# Neural-network predictions for known or invented materials

Ho$_{2}$NiSc$_{4}$O$_{10}$ in P2$_{1}$/c
functional: ML-r2SCAN+U
T$_{D}$: 547 K

Sr$_{4}$Sb$_{2}$Se in I$\bar{4}$2d
functional: ML-r2SCAN+rVV10
modulus of elasticity: 56 GPa

TeSnGa in Pnma
functional: ML-DFT-r2SCAN
Im(ε) at 633 nm: 12.6

Ca$_{2}$TiZn$_{15}$In in C2/m
functional: ML-DFT-r2SCAN
density of states at the Fermi level: 0.299 per eV per atom